ML estimates for materials that may not exist (not simulated directly)

ML-r²SCAN + SOC run on monoclinic Mo2CuKSe2S3 (P21, monoclinic) finished: conduction-band spin splitting = 4.4 meV
ML-r²SCAN + SOC run on monoclinic SnURb2S4 (P2/m, monoclinic) finished: conduction-band spin splitting = 0.0 meV
ML-r²SCAN + SOC run on BaYLiSe3 (Cmcm) finished: conduction-band spin splitting = 0.0 meV
ML-r²SCAN + SOC run on Mg2TeSe (P3m1) finished: conduction-band spin splitting = 0.0 meV